Surrogate-model predictions for materials that may not exist (not first-principles results)

formula  functional  remark  Schottky barrier to the conduction band [eV]
AlN (000-1) covered by YPt3  ML-r²SCAN with HSE06 band edges  this method failed a lab check  2.9
Si (100) covered by Ta5B6, with B segregation  ML-r²SCAN with HSE06 band edges  this method failed a lab check  0.5
InP (110) covered by PdTe2  ML-r²SCAN with HSE06 band edges  this method failed a lab check  0.5
In2AsP (110) covered by V3B2  ML-r²SCAN with HSE06 band edges  this method failed a lab check  -0.1
Si (100) covered by ZrRu2, with In segregation  ML-r²SCAN with HSE06 band edges  this method failed a lab check  0.4
3C-SiC (100) covered by YRh  ML-r²SCAN with HSE06 band edges  this method failed a lab check  0.5
F-terminated diamond (110) covered by Co2Si  ML-r²SCAN with HSE06 band edges  this method failed a lab check  1.0
ZnO (10-10) covered by Y2In  ML-r²SCAN with HSE06 band edges  this method failed a lab check  -0.2
Fe3Si on Si(001), with segregated Zn  ML-r²SCAN with HSE06 band edges  this method failed a lab check  0.5
AlGaAs2 (001) covered by Er5Si3  ML-r²SCAN with HSE06 band edges  this method failed a lab check; 4f levels left out  0.5
SiGe (110) covered by YPd3  ML-r²SCAN with HSE06 band edges  this method failed a lab check  0.7
ZnS (001) covered by CuSe2  ML-r²SCAN with HSE06 band edges  this method failed a lab check  2.1
Pd3Sn on 3C-SiC(001)  ML-r²SCAN with HSE06 band edges  this method failed a lab check  0.7
InP (110) covered by LaOs2  ML-r²SCAN with HSE06 band edges  this method failed a lab check  0.2
AlN (000-1) covered by WN  ML-r²SCAN with HSE06 band edges  this method failed a lab check  2.8
InAlP2 (001) covered by VRh  ML-r²SCAN with HSE06 band edges  this method failed a lab check  1.0
AlGaN2 (0001) covered by Ta2Se  ML-r²SCAN with HSE06 band edges  this method failed a lab check  1.0
Si (100) covered by V3Rh, with Se segregation  ML-r²SCAN with HSE06 band edges  this method failed a lab check  0.5
ZnO (000-1) covered by Zr6FeAl2  ML-r²SCAN with HSE06 band edges  this method failed a lab check  -0.1
Ge (110) covered by Ni3Sn4  ML-r²SCAN with HSE06 band edges  this method failed a lab check  0.6
SiGe (110) covered by ScNi2  ML-r²SCAN with HSE06 band edges  this method failed a lab check  0.5
6H-SiC (0001) covered by LaPd5  ML-r²SCAN with HSE06 band edges  this method failed a lab check  1.2
InP (100) covered by ZrCu5  ML-r²SCAN with HSE06 band edges  this method failed a lab check  0.2
AlGaN2 (0001) covered by ZrOs2  ML-r²SCAN with HSE06 band edges  this method failed a lab check  1.0